Machine-learning estimates, not calculations

| compound | theory | remark | work of separation [J/m²] |
|---|---|---|---|
| Fd-3m ZrW2(100) on Fm-3m ScB12(100) | ML-estimated r2SCAN+rVV10 | - | 5.99 |
| Cr(110) on top of Ni2B(101) (CuAl2 type) | ML-estimated r2SCAN+rVV10 | this method has passed no lab check, and failed one on pairs that react | 4.58 |
| Pb(001) on top of Sr-terminated SrVO3(001) (cubic perovskite type) | ML-estimated r2SCAN+rVV10 | this method has passed no lab check, and failed one on pairs that react | 0.59 |
| Ta2AlC(0001)/BaSb2O6(10-12) interface | ML-estimated r2SCAN+rVV10 | this method failed a lab check: work of separation | 2.74 |